# Surrogate-model predictions for known or invented materials (not simulated directly)

We ran ML-r2SCAN+U on cadmium chromate (C2/m) and found that its static k value is 8.3. When KTl$_{2}$Sc$_{3}$F$_{12}$ (R$\bar{3}$m) is calculated with ML-r2SCAN and HSE06, the static k value is 12.6. When BaFe2(P2O7)2 (P-1) is calculated with ML-r2SCAN+U and HSE06, the static k value is 9.2. When Cu2Tc2H2SeS7 (P-1) is calculated with ML-r2SCAN+rVV10 and HSE06, the static k value is 9.1. When Ba2SrH18C6N24O12 (Pm) is calculated with ML-r2SCAN+U and HSE06, the static k value is 5.75. We ran ML-r2SCAN and r2SCAN+rVV10 on Ge$_{2}$TeS$_{2}$ (Cc) and found that its static k value is 8.9. We ran ML-DFT-r2SCAN on ScVPt$_{2}$Sn$_{2}$ (Pmn2$_{1}$) and found that its static k value is 26.6. We ran ML-r2SCAN and r2SCAN+rVV10 on BaYAgSeS$_{2}$ (Cmcm) and found that its static k value is 14.6. When potassium selenide (Cmcm) is calculated with ML-r2SCAN+rVV10, the static k value is 6.6. We ran ML-r2SCAN and r2SCAN+rVV10 on NaCa$_{6}$VGa$_{3}$P$_{8}$ (P222$_{1}$) and found that its static k value is 16.2. We ran ML-r2SCAN+U and HSE06 on RbNdF$_{4}$ (R$\bar{3}$m) and found that its static k value is 7.1. When MgFeCr$_{4}$O$_{8}$ (Cm) is calculated with ML-r2SCAN+U and HSE06, the static k value is 10.3.